Estimated by a model fitted to DFT

Task: estimate the ML-r2SCAN+rVV10 result for Pd(100) grown on monoclinic MoO2(010).
Answer: work of interfacial separation 1.6 J/m2